BeCdGe2Sb4 (I-4, No. 82), temperature: 300; ML-DFT-r2SCAN; mean lattice thermal conductivity with one isotope of each element at 300 K by the Boltzmann equation in r2SCAN: 12.3 W/(m K)
Al4Bi2O9 (P-3c1, No. 165), temperature: 300; ML-DFT-r2SCAN; mean lattice thermal conductivity with one isotope of each element at 300 K by the Boltzmann equation in r2SCAN: 6.6 W/(m K)
SrLa4Mo2O12 (Cc, No. 9), at 300 K; ML-r²SCAN+U; isotopically pure lattice thermal conductivity: 2.25 W/(m K)
Zr3Cd3I5Br3 (I-4, No. 82), temperature: 300; ML-r²SCAN+rVV10; mean lattice thermal conductivity with one isotope of each element at 300 K by the Boltzmann equation in r2SCAN: 0.83 W/(m K)
Ba2CdS3 (Pnma, No. 62); ML-r²SCAN+rVV10; mean lattice thermal conductivity with one isotope of each element at 300 K by the Boltzmann equation in r2SCAN: 1.99 W/(m K)
Al3In2Ga3Sb2As6 (R3m, No. 160), at 300 K; ML-r²SCAN+rVV10; isotopically pure lattice thermal conductivity: 18.1 W/(m K)
FeAsTe (Pbca, No. 61), at 300 K; ML-DFT-r2SCAN; isotopically pure lattice thermal conductivity: 16.6 W/(m K)
Cs4Rb2Zn3Sn3Te12 (P21/c, No. 14), at 300 K; ML-r²SCAN+rVV10; isotopically pure lattice thermal conductivity: 0.243 W/(m K)
DyAlCO (R-3m, No. 166), temperature: 300; ML-r²SCAN+rVV10; mean lattice thermal conductivity with one isotope of each element at 300 K by the Boltzmann equation in r2SCAN: 15.7 W/(m K)
CaMg7Ni2O10 (P312, No. 149), at 300 K; ML-r²SCAN+U; isotopically pure lattice thermal conductivity: 17.0 W/(m K)
Ba5TiN4F2 (Amm2), at 300 K; ML-DFT-r2SCAN; isotopically pure lattice thermal conductivity: 1.24 W/(m K)
RbLi2Sc3O6 (P2/m, No. 10), temperature: 300; ML-DFT-r2SCAN; mean lattice thermal conductivity with one isotope of each element at 300 K by the Boltzmann equation in r2SCAN: 5.8 W/(m K)